Surrogate-model predictions

With estimated DFT-HSE06, we obtain for a substitutional Li impurity at the Si site paired with O on the N site in Si2N2O in No. 36 (remark: shallow levels aren't counted) a (+/0) donor level below the conduction band of 6.08 eV.
With estimated DFT-HSE06, we obtain for a substitutional Cl impurity at the As site paired with a substitutional Zr impurity at the Ga site in GaAs (remark: shallow levels aren't counted) a (+/0) donor level below the conduction band of 0.1 eV.